Surrogate-model predictions

Q: What does ML-r²SCAN+rVV10 give for a film of LaH₂(111) on Ir(100)?
A: The work of separation is 3.83 J/m².